cubic CdS(111)A/rhombohedral InGaZnO4(11-20) | ML-r²SCAN+rVV10 (remark: this method failed a lab check) | work per unit area to separate the interface into two free surfaces 1.0 J m⁻²
amorphous SiO2/HfO2 with an oxide layer of 75% Mo and 25% Ge | ML-r²SCAN (remark: a learned potential made the glass; this method failed a lab check; the HfO2 is largely crystalline) | threshold-voltage change (ΔVTH) -0.20 V